Surrogate-model predictions for materials that may not exist

When Se_i diffusion in MnZnSe2 (P-4m2, no. 115) (path: the easiest) is calculated with ML-r2SCAN+rVV10 on a learned potential's paths, the migration energy barrier is 0.34 eV.
We ran ML-r2SCAN+U on a learned potential's paths on Y migration by the vacancy mechanism in Y7Cr7CoSe7O44 (R3m) (charge: 3, path: the easiest) and found that its migration energy barrier is 2.89 eV.